Estimated by a model fitted to DFT

formula, theory, remark, result
tetragonal W5Si3 (100) on an orthorhombic TiSi (001) substrate, ML-estimated r²SCAN+rVV10, -, interface separation energy 2.56 J/m2
orthorhombic AuSn4 (110) on a cubic LaP (100) substrate, ML-estimated r²SCAN+rVV10, this method failed a lab check: work of separation, interface separation energy 1.11 J/m2
cubic TiPtGe (110) on a cubic CsF (110) substrate, ML-estimated r²SCAN+rVV10, -, interface separation energy 1.54 J/m2
cubic TiW (111) [bcc (111)] on a rhombohedral RbHoS2 (0001) substrate, ML-estimated r²SCAN+rVV10, this method failed a lab check: work of separation, interface separation energy 0.77 J/m2
hexagonal VP (10-10) on a tetragonal Y2BiO2 (103) substrate, ML-estimated r²SCAN+rVV10, -, interface separation energy 1.15 J/m2
tetragonal TaO2 (100) on a hexagonal MoC (10-11) substrate, ML-estimated r²SCAN+rVV10, -, interface separation energy 2.75 J/m2
hexagonal TaS2 (0001) on a rhombohedral RbHoO2 (0001) substrate, ML-estimated r²SCAN+rVV10, this method failed a lab check: work of separation, interface separation energy 0.6 J/m2
P63/mmc Zr2InN(0001) on Fm-3m NaH(100), ML-estimated r²SCAN+rVV10, this method failed a lab check: work of separation, interface separation energy 0.9 J/m2
cubic LuPd (111) on a fcc Co (100) substrate, ML-estimated r²SCAN+rVV10, -, interface separation energy 3.04 J/m2
RuAl(110) on Ti-ended Ti3SiC2(0001) (312 MAX structure), ML-estimated r²SCAN+rVV10, "this method has passed no lab check, and failed one on pairs that react", work of interfacial separation per unit area 4.92 J/m2
bcc Na (111) on an orthorhombic ZrPtGe (101) substrate, ML-estimated r²SCAN+rVV10, -, interface separation energy 1.42 J/m2
R-3m SrSn2As2(0001) on Pm-3m Ni3Ge(100), ML-estimated r²SCAN+rVV10, -, interface separation energy 2.27 J/m2
Pm-3m TbHg(110) on F-43m TaRuSb(110), ML-estimated r²SCAN+rVV10, this method failed a lab check: work of separation, interface separation energy 2.63 J/m2
hexagonal C (0001) on a cubic DyH2 (111) substrate, ML-estimated r²SCAN+rVV10, -, interface separation energy 0.75 J/m2
cubic LuPd (100) on a tetragonal CdSiAs2 (110) substrate, ML-estimated r²SCAN+rVV10, this method failed a lab check: work of separation, interface separation energy 2.56 J/m2
rock-salt InTe (110) on a cubic ScAuSn (110) substrate, ML-estimated r²SCAN+rVV10, this method failed a lab check: work of separation, interface separation energy 1.75 J/m2
bcc Nb (110) on a cubic V3Sb (110) substrate, ML-estimated r²SCAN+rVV10, -, interface separation energy 4.67 J/m2
Pm-3m ScPt3(111) on P21/c MoO2(010), ML-estimated r²SCAN+rVV10, -, interface separation energy 2.3 J/m2
Fd-3m LuRh2(100) on Cmcm TiSi2(021), ML-estimated r²SCAN+rVV10, -, interface separation energy 3.98 J/m2
kagome CoSn (10-10) on a cubic ZrN (100) substrate, ML-estimated r²SCAN+rVV10, -, interface separation energy 2.39 J/m2
CuZn (110) in contact with PbF2 (110) (fluorite structure), ML-estimated r²SCAN+rVV10, this method failed a lab check: a work of adhesion's change between two substrates, work of interfacial separation per unit area 0.46 J/m2
tetragonal YSi2 (001) on a fcc Co (100) substrate, ML-estimated r²SCAN+rVV10, -, interface separation energy 3.84 J/m2
rock-salt ErAs (100) on a cubic LaNi2 (110) substrate, ML-estimated r²SCAN+rVV10, -, interface separation energy 2.01 J/m2
bcc Cs (111) on a cubic Ni3Ge (111) substrate, ML-estimated r²SCAN+rVV10, -, interface separation energy 0.99 J/m2
Al (001) in contact with ReB2 (11−20) (rhenium diboride structure), ML-estimated r²SCAN+rVV10, "this method has passed no lab check, and failed one on pairs that react", work of interfacial separation per unit area 3.81 J/m2
bcc Li (111) on a perovskite Ti3AlC (111) substrate, ML-estimated r²SCAN+rVV10, -, interface separation energy 2.42 J/m2
Pm-3m FeNi3(110) on Fm-3m SrF2(111), ML-estimated r²SCAN+rVV10, this method failed a lab check: work of separation, interface separation energy 0.91 J/m2
hexagonal Ti5Si3 (10-10) on a CaCu5-type YCo5 (10-10) substrate, ML-estimated r²SCAN+rVV10, -, interface separation energy 4.91 J/m2
tetragonal TiGa3 (112) on a D022 NbGa3 (112) substrate, ML-estimated r²SCAN+rVV10, -, interface separation energy 3.17 J/m2
Ca (001) in contact with MgB2 (10−11) (aluminium diboride structure), ML-estimated r²SCAN+rVV10, "this method has passed no lab check, and failed one on pairs that react", work of interfacial separation per unit area 1.71 J/m2
Cmcm ScGe(001) on Pmmn Cu3Al(001), ML-estimated r²SCAN+rVV10, -, interface separation energy 2.31 J/m2
bcc W (111) on a hexagonal Zr5Ge3 (0001) substrate, ML-estimated r²SCAN+rVV10, -, interface separation energy 5.1 J/m2